Estimated by a model fitted to DFT

β-Ga2O3, Ag occupying one Ga site with a single O vacancy as its nearest neighbour
functional: ML-predicted HSE06
stabilization energy of the pair in Ag_Ga(-2) + v_O(0) → Ag_Ga–v_O(-2): 1.08 eV